Estimates for ideal, clean interfaces

Compound, Theory, Remark, Work of separation [J m⁻²]
RhSi(110) covered by Ba(110), ML-estimated r²SCAN+rVV10, "this method has passed no lab check, and failed one on pairs that react", 2.07
V2GaC(0001)/Cr2AlC(0001) stack, ML-estimated r²SCAN+rVV10, -, 6.76
Fm-3m Co2FeAl(110) on P-3m1 Mg3Sb2(0001), ML-estimated r²SCAN+rVV10, this method failed a lab check: work of separation, 1.66
P6/mmm SrPd5(0001) on R-3m B13C2(0001), ML-estimated r²SCAN+rVV10, -, 4.19
Co2AlSi2(01-11)/TaAs(103) stack, ML-estimated r²SCAN+rVV10, -, 1.86
Nb2AlC(0001)/IrGe4(10-10) stack, ML-estimated r²SCAN+rVV10, -, 3.99
Pm-3m SrHg(100) on F-43m HfPdSn(100), ML-estimated r²SCAN+rVV10, this method failed a lab check: work of separation, 1.87
HfB12(100)/HfMo2(100) stack, ML-estimated r²SCAN+rVV10, -, 6.43
1T'-MoTe2(001)/RbSmO2(10-11) stack, ML-estimated r²SCAN+rVV10, this method failed a lab check: work of separation, 0.41
LaRh(111)/LaMg(100) stack, ML-estimated r²SCAN+rVV10, -, 1.96
Ca3SnO(110)/AgAlTe2(101) stack, ML-estimated r²SCAN+rVV10, -, 1.19
PdHg(101)/SrHCl(001) stack, ML-estimated r²SCAN+rVV10, this method failed a lab check: work of separation, 0.35